formula & method & remark & work of separation [J/m²] \\
\hline
Co(0001) on MoO2(−101) (tugarinovite structure) & ML-r2SCAN+rVV10 & this method failed a lab check & 1.87 \\
Pt$_3$Sn(111)/MoN(10$\bar{1}$1) & ML-r2SCAN+rVV10 & this method failed a lab check & 3.13 \\
Cu(001)/Pd-terminated PdCoO$_2$(0001) & ML-r2SCAN+rVV10 & this method failed a lab check & 4.20 \\
CuAu(101)/HfSiO$_4$(100) & ML-r2SCAN+rVV10 & this method failed a lab check & 0.75 \\
Pt(111)/WSi$_2$(110) & ML-r2SCAN+rVV10 & this method failed a lab check & 4.78 \\
Ni(001)/YOF(0001) & ML-r2SCAN+rVV10 & this method failed a lab check & 0.62 \\
Co(0001) on Sr-ended SrZrO3(010) (orthorhombic perovskite structure) & ML-r2SCAN+rVV10 & this method failed a lab check & 1.20 \\
V(110) on SiO2(100) (rutile structure) & ML-r2SCAN+rVV10 & this method failed a lab check & 1.43 \\
Fe(110)/Mo-terminated MoB$_2$(0001) & ML-r2SCAN+rVV10 & this method failed a lab check & 5.13 \\
Ni(111) on KTaO3(110) (cubic perovskite structure) & ML-r2SCAN+rVV10 & this method failed a lab check & 1.12 \\
Ta(110)/SrSnO$_3$(001) & ML-r2SCAN+rVV10 & this method failed a lab check & 3.80 \\
Ru(0001)/BaWO$_4$(101) & ML-r2SCAN+rVV10 & this method failed a lab check & 0.64 \\
Bi(0001)/VB(101) & ML-r2SCAN+rVV10 & this method failed a lab check & 1.39 \\
Co(0001)/TaB(101) & ML-r2SCAN+rVV10 & this method failed a lab check & 4.39 \\
V(110) on In2O3(11−20) (corundum structure) & ML-r2SCAN+rVV10 & this method failed a lab check & 4.29 \\
TiN(001)/Mo$_2$C(110) & ML-r2SCAN+rVV10 & this method failed a lab check & 2.91 \\